crystal, case, functional, result
P63mc AlN(10-10) on Fd-3m Ge(100), -, ML-r2SCAN+rVV10 with HSE06 band edges, valence offset (film less substrate) -3.04 eV
bcc molybdenum, isolated Ga solute atom, ML-r2SCAN meta-GGA, heat of solution from its element -0.22 eV